Estimated by a model fitted to DFT

- TaB(111) [Cmcm] on ScSb(100) [Fm-3m]: ML-predicted r2SCAN+rVV10 work of separation 2.05 J/m²